ML estimates for known or invented materials (not calculations)

According to ML-r²SCAN+rVV10, BaWO4(001) with a CuAu(101) overlayer (remark: this method failed a lab check) has a reversible work per unit area to separate the interface into two free surfaces of 0.54 J m⁻². At the ML-r²SCAN+rVV10 level, TiB(210) with a Mo(110) overlayer (remark: this method failed a lab check) shows a reversible work per unit area to separate the interface into two free surfaces of 4.81 J m⁻². According to ML-r²SCAN+rVV10, RhSi(001) with a Hf(0001) overlayer (remark: this method failed a lab check) has a reversible work per unit area to separate the interface into two free surfaces of 4.15 J m⁻². At the ML-r²SCAN+rVV10 level, Ir(001) on WSi2(001) (molybdenum disilicide structure) (remark: this method failed a lab check) shows a reversible work per unit area to separate the interface into two free surfaces of 5.55 J m⁻². At the ML-r²SCAN+rVV10 level, Mo2C(111) with a Pt(001) overlayer (remark: this method failed a lab check) shows a reversible work per unit area to separate the interface into two free surfaces of 4.45 J m⁻². According to ML-r²SCAN+rVV10, AlF3(11−20) with a CuZn(110) overlayer (remark: this method failed a lab check) has a reversible work per unit area to separate the interface into two free surfaces of 0.26 J m⁻². At the ML-r²SCAN+rVV10 level, Ag(111) on Zr-ended CaZrO3(010) (orthorhombic perovskite structure) (remark: this method failed a lab check) shows a reversible work per unit area to separate the interface into two free surfaces of 0.90 J m⁻². According to ML-r²SCAN+rVV10, CuAu(101) on Li2O(110) (antifluorite structure) (remark: this method failed a lab check) has a reversible work per unit area to separate the interface into two free surfaces of 1.01 J m⁻².